At the ML-r²SCAN+U level, Mn3 O16 Sn3 V4 [R32] shows a bulk modulus of 89 GPa.